The numbers that follow are not calculations or measurements: all are machine-learned estimates of what the specified method would give. Some random noise has been added.

At the surrogate HSE06 level, the binding energy for a defect pair in zinc-blende ZnSe with La at a site normally held by Zn next to Cl substituting for Se (remark: all defects neutral) is 0.8 eV.
Checked the surrogate HSE06 pair binding energy for the 1NN complex of the H-on-C substitution with substitutional Ta on the Si site in 4H-SiC (remark: all defects neutral) and got about 3.3 eV.
Method: surrogate HSE06; property: pair stabilization energy (energy saved by combining two neutral defects into a neutral complex); structure: one Pt atom in place of a host W atom next to an extra O atom on the monolayer in monolayer WSe2; value: about 0.9 eV.
If surrogate HSE06 is used for substitutional Mo on the B site and the Co_i defect side by side in bulk hexagonal BN, the resulting pair stabilization energy (energy saved by combining two neutral defects into a neutral complex) is about 2.09 eV.
Our surrogate HSE06 estimate of the defect-pair binding energy for Au occupying one Be site directly beside Li occupying one Be site in wurtzite BeO (remark: all defects neutral) is about 1.59 eV.
Using surrogate HSE06, we find that the defect binding energy (pair and separate parts all uncharged, positive means bound) for θ-Al2O3 with the V_Al defect sitting right next to W substituting for Al is about 5.2 eV.
